{"formula": "CaAg7BiS7", "sg": "R3m", "xc": "ML-r²SCAN", "permittivity at 633 nm (ε2)": 2.6}